ML estimates for possibly hypothetical materials (not calculations)

[ML-r2SCAN meta-GGA] OsAsS (space group P63mc, no. 186): optical dielectric constant calculated with r2SCAN = 16
[ML-HSE06 hybrid DFT] RbOsF8 (space group P4/nmm, no. 129): high-frequency relative permittivity = 2.3